Machine-learning estimates, not calculations

estimated r2SCAN+rVV10 predicts that Co2MnAl(100)/KH(100) (remark: this method failed a lab check: work of separation) has an ideal work of separation of 1.08 J/m^2.

estimated r2SCAN+rVV10 predicts that Fm-3m NdSe(100) on P21/c NdS2(100) (remark: this method failed a lab check: work of separation) has an ideal work of separation of 1.51 J/m^2.

estimated r2SCAN+rVV10 gives Be(0001) on PbO(001) (litharge structure) (remark: this method failed a lab check: a work of adhesion's change between two substrates) an ideal work of separation of 0.41 J/m^2.

estimated r2SCAN+rVV10 gives Rb2HgO2(001)/PbZrO3(100) an ideal work of separation of 0.82 J/m^2.

estimated r2SCAN+rVV10 gives Bi3Se4(0001)/LaH2(111) an ideal work of separation of 1.94 J/m^2.

estimated r2SCAN+rVV10 gives BaAg5(0001)/BaAl2O4(10-10) (remark: this method failed a lab check: work of separation) an ideal work of separation of 1.64 J/m^2.

estimated r2SCAN+rVV10 predicts that LaRh(010)/InBO3(10-14) (remark: this method failed a lab check: work of separation) has an ideal work of separation of 1.47 J/m^2.

estimated r2SCAN+rVV10 predicts that Fd-3m TiW(111) [bcc (111)] on P63/mmc Tm(10-10) has an ideal work of separation of 3.63 J/m^2.

estimated r2SCAN+rVV10 predicts that TaN(10-11) [P-62m]/Nb3Sn(100) has an ideal work of separation of 3.59 J/m^2.

estimated r2SCAN+rVV10 gives δ-NbN(100)/Al(111) an ideal work of separation of 1.68 J/m^2.

estimated r2SCAN+rVV10 gives Pnma CoB(210) on P-62m CaP(10-10) (remark: this method failed a lab check: work of separation) an ideal work of separation of 2.14 J/m^2.

estimated r2SCAN+rVV10 predicts that Rb2HgO2(110)/Au2O3(010) has an ideal work of separation of 1.87 J/m^2.